# ML estimates for real and hypothetical materials (not simulated directly)

We ran ML-r²SCAN+rVV10 shifted to the HSE06 gap on C22H32S4 (space group P-1, no. 2) and found that its refractive index at long wavelengths is 1.82. When LiAcSe2 (space group I4_1/amd, no. 141) is calculated with ML-r²SCAN+rVV10 shifted to the HSE06 gap, the refractive index at long wavelengths is 2.39. We ran ML-r²SCAN+U shifted to the HSE06 gap on Ba4RuO6 (space group P4_2/mmc, no. 131) and found that its refractive index at long wavelengths is 2.12. We ran ML-r²SCAN shifted to the HSE06 gap on KYMo2O8 (space group Pbcn, no. 60) and found that its refractive index at long wavelengths is 1.92. When KGd(CO3)2 (space group C2/c) is calculated with ML-r²SCAN shifted to the HSE06 gap, the refractive index at long wavelengths is 1.62. We ran ML-r²SCAN+U shifted to the HSE06 gap on K2Mn2CrO6 (space group C2, no. 5) and found that its refractive index at long wavelengths is 2.01. We ran ML-r²SCAN+rVV10 shifted to the HSE06 gap on Sr2CaZnCd2S6 (space group P-1, no. 2) and found that its refractive index at long wavelengths is 2.23. We ran ML-r²SCAN+U shifted to the HSE06 gap on chromium(II) orthophosphate (space group P2_1/c, no. 14) and found that its refractive index at long wavelengths is 1.73. We ran ML-r²SCAN+rVV10 shifted to the HSE06 gap on AgGaSiSe4 (space group I-4, no. 82) and found that its refractive index at long wavelengths is 2.58. When CsK2AuPo (space group P4/mmm, no. 123) is calculated with ML-r²SCAN+rVV10 shifted to the HSE06 gap, the refractive index at long wavelengths is 2.29. When Nb3TeI3Cl4 (space group P3m1, no. 156) is calculated with ML-r²SCAN+rVV10 shifted to the HSE06 gap, the refractive index at long wavelengths is 2.72. When Rb3BaPb2F9 (space group P-3m1, no. 164) is calculated with ML-r²SCAN shifted to the HSE06 gap+SOC, the refractive index at long wavelengths is 1.583.